Estimates from a network trained on simulations for real and hypothetical materials:

[ML-HSE06 on a learned potential's paths] Sb2Se2Te (R-3m, rhombohedral), antimony vacancy hopping, ion charge: 3, path: the easiest: Em = 0.97 eV
[ML-r²SCAN+rVV10] Sr2H3Cl (P-3m1, trigonal): bulk modulus K = 40.8 GPa
[ML-DFT (r2SCAN)] Mg in the Ta matrix (T = 900 K): ΔG_seg at grain boundaries = -0.62 eV
[ML-r²SCAN+U] Cu3(PO4)2 (copper phosphate) (P2_1/c, monoclinic), (001) surface plane, from the bulk band edges: IP = 6.86 eV
[ML-r²SCAN+rVV10] amorphous Al37B54Si9 (2.116 g/cm3) (remark: a learned potential made the glass): elastic modulus = 150 GPa
[ML-DFT (r2SCAN)] Ca3BN3 (P-1, triclinic), (001) surface plane: IP = 2.20 eV
[ML-hybrid DFT (HSE06)] amorphous Si62Sr38 oxide (remark: a learned potential made the glass): estimated electronic band gap taking tail states into account = 5.38 eV
[ML-hybrid DFT (HSE06)] UTeO6 (R-3): clamped-ion dielectric permittivity ε(∞) = 4.39
[ML-r²SCAN+rVV10] Ia-3 Gd2O3(110) on Fm-3m Cs2PtCl6(110), fit 2 (remark: this method failed a lab check): ideal work of separation = 0.38 J/m^2
[ML-HSE06 + spin-orbit coupling] Al0.4375Ga0.5625As0.25Sb0.75/AlSb0.5625As0.4375 heterojunction grown on GaSb(001) (remark: this method failed a lab check): CBM of AlAs0.4375Sb0.5625 relative to Al0.4375Ga0.5625As0.25Sb0.75 = 0.01 eV
[ML-hybrid DFT (HSE06)] ScTeI7 (P-1): estimated bandgap energy = 2.24 eV
[ML-r²SCAN+rVV10 with HSE06 band edges] ordered Ba1.5Sr1.5SbN (P6_3/mmc, hexagonal), barium-site lanthanum, Δμ at the growth limit of lowest defect ΔHf (remark: further charges may be stable): defect formation energy at mid-gap = -0.26 eV
[ML-DFT (r2SCAN)] K2Mg3Mo6O16 (P-3m1, trigonal): estimated bandgap energy = 1.60 eV
[ML-DFT (r2SCAN)] MnNbZr4C5 (P4/nmm, tetragonal): G = 154 GPa
[ML-r²SCAN+rVV10 with HSE06 band edges] cubic Pt(100) on top of rhombohedral GaF3(0001) (remark: this method failed a lab check): electron barrier height = 2.70 eV
[ML-r²SCAN+rVV10] Cs5SnP3 (Pnma, orthorhombic): electron effective mass m* = 1.38 m0
[ML-DFT (r2SCAN)] stack with a mixed oxide of lutetium (50%) and protactinium (50%) between amorphous SiO2 and amorphous HfO2 (remark: a learned potential made the glass; this method failed a lab check; the HfO2 is largely crystalline): threshold voltage shift = -0.093 V
[ML-BEEF-vdW, on RPBE's structures] SbPt2Ga4 (I4/mmm, tetragonal), (101) surface plane: adsorption energy ΔE_N calculated with the BEEF-vdW functional = 0.97 eV
[ML-r²SCAN+rVV10] Ag2Hg2Bi3H3Br24 (P-1, triclinic): electron effective mass m* = 5.5 m0
[ML-DFT-PBEsol] BaCu(SeO4)2 (P-1, triclinic), neutral missing oxygen atom, μ_O at the O-rich limit: energy of formation = 1.07 eV
[ML-DFT (r2SCAN)] Be2PdBr6 (P2_1/c, monoclinic) (remark: without LO-TO splitting): maximum zone-center phonon frequency (no LO-TO splitting) = 607 cm^-1
[ML-r²SCAN+rVV10] amorphous Si67Ca25P8 oxide (remark: a learned potential made the glass): ΔEf = -3.03 eV per atom
[ML-DFT (r2SCAN)] Y2TiSbC2 (P-6m2): intraband plasma frequency = 3.83 eV
[ML-r²SCAN+rVV10 with HSE06 band edges] P63mc InN(11-20) on Imma Zn2SnO4(001) [spinel (100)]: VBM of InN relative to Zn2SnO4 = 0.98 eV
[ML-r²SCAN+rVV10] Pnma Cr3C2(100) on I41/a BaWO4(001) (remark: this method failed a lab check): ideal work of separation = 1.56 J/m^2
[ML-DFT (r2SCAN)] Y4NiSn12 (Im-3m, cubic): bulk modulus K = 66 GPa
[an ML model of the study of a defect (r²SCAN, against HSE06's band edges)] BiAlO3 (R3c), interstitial Cu (remark: further charges may be stable): defect formation energy E_f (EF at midgap, most favorable chemical potentials) = 3.11 eV
[ML-r²SCAN with HSE06 band edges] Ca2In on AlN(000-1) (remark: this method failed a lab check): electron barrier height = 2.44 eV
[ML-HSE06 + spin-orbit coupling] Al0.6875Ga0.3125As0.5P0.5/In0.8125Ga0.1875As0.5P0.5 on GaAs(001) (remark: this method failed a lab check): VBM of Al0.6875Ga0.3125As0.5P0.5 relative to In0.8125Ga0.1875As0.5P0.5 = -0.52 eV
[ML-hybrid DFT (HSE06)] C24H38La4TiO4P2Se4 (P-1, triclinic): estimated bandgap energy = 2.77 eV
[ML-DFT (r2SCAN)] La4MgPd (F-43m, cubic): formation enthalpy = -0.34 eV per atom
[ML-r²SCAN+U+rVV10] MnNi23Mo7O45 (Aea2, orthorhombic): estimated bandgap energy = 1.25 eV